Q: What does ML-r2SCAN give for SrSc2TiO6 (space group C2/c)?
A: The hole mass is 3.4 m₀.

Q: What does ML-r2SCAN give for Ce2Na2O2TeSe (space group P4mm)?
A: The hole mass is 40 m₀.

Q: What does ML-r2SCAN give for NbTa2O8 (space group C2/m)?
A: The hole mass is 3.23 m₀.

Q: What does ML-r2SCAN give for Si4Sb3As (space group P2_1/c)?
A: The hole mass is 0.47 m₀.